Surrogate-model predictions

Q: What does estimated HSE06 give for a complex of Fe at an Al site and Zn in place of one Al atom in corundum (Al2O3) (remark: shallow levels aren't counted)?
A: The ε(-2/-3) referenced to the valence band edge is 7.93 eV.

Q: What does ML-predicted HSE06 give for the Cr_i defect as a nearest neighbour of the Hf monovacancy in HfO2 in Pca21?
A: The charge-conserving binding energy for v_Hf(-1) + Cr_i(+3) → v_Hf–Cr_i(+2) is 4.32 eV.

Q: What does estimated HSE06 give for the As_Mg-Y_Mg complex in periclase (MgO) (remark: shallow levels aren't counted)?
A: The ε(+2/0) referenced to the valence band edge is 4.37 eV.

Q: What does ML-HSE06 give for the As_N-Cl_i complex in wurtzite AlN in P63mc?
A: The binding energy (attraction positive) for As_N(0) + Cl_i(+1) → As_N–Cl_i(+1) is 0.53 eV.